{"compound": "FeF3 (iron(III) fluoride)", "space_group": "Pnma, No. 62", "system": "O incorporated on the F sublattice", "method": "ML-hybrid DFT (HSE06)", "remark": "further charges may be stable", "trap level E_t − E_v (0/−1) [eV]": 3.43}
{"compound": "Cu4SiP8", "space_group": "I41/a, No. 88", "system": "vacancy on the P sublattice", "method": "ML-r2SCAN with HSE06 band edges", "remark": "further charges may be stable", "trap level E_t − E_v (0/−1) [eV]": 0.86}